orthorhombic ordered Si0.75Ge0.25C (space group #69)
functional: ML-r²SCAN
high-frequency dielectric constant ε∞: 7.02

monoclinic Y2HfTiCrRuO10 (space group #8)
functional: ML-HSE06
high-frequency dielectric constant ε∞: 5.20

trigonal Ni2Mn2Cr2O9 (space group #165)
functional: ML-r2SCAN+U and HSE06
high-frequency dielectric constant ε∞: 6.19

LaYO2(O2) (space group Cm)
functional: ML-HSE06
high-frequency dielectric constant ε∞: 3.72

Ca2CrNbO6 (space group P21/c)
functional: ML-HSE06
high-frequency dielectric constant ε∞: 4.60

rhombohedral zinc cyanamide (space group #166)
functional: ML-HSE06
high-frequency dielectric constant ε∞: 4.31

Pb2VO4 (space group I-4m2)
functional: ML-HSE06, on the structure from r2SCAN+U
high-frequency dielectric constant ε∞: 4.92

cubic NaSr3Th2GeH4Se5 (space group #217)
functional: ML-r²SCAN
high-frequency dielectric constant ε∞: 6.84

orthorhombic LaGdTi2O6 (space group #26)
functional: ML-HSE06
high-frequency dielectric constant ε∞: 5.04

orthorhombic radium oxide (space group #57)
functional: ML-HSE06
high-frequency dielectric constant ε∞: 3.97

tetragonal CaSi3B2S5 (space group #84)
functional: ML-r²SCAN
clamped-ion permittivity ε∞ computed with the r2SCAN functional: 5.45

Li3Nb3TeO12 (space group P1)
functional: ML-r²SCAN
high-frequency dielectric constant ε∞: 4.82

trigonal Li2SiTeO6 (space group #163)
functional: ML-HSE06
high-frequency dielectric constant ε∞: 3.12

HoNbO3 (space group Pma2)
functional: ML-HSE06
high-frequency dielectric constant ε∞: 6.40

orthorhombic BaCaMgSbAs (space group #36)
functional: ML-HSE06
high-frequency dielectric constant ε∞: 8.4

triclinic Mn16GeSi15O48 (space group #1)
functional: ML-HSE06, on the structure from r2SCAN+U
high-frequency dielectric constant ε∞: 2.96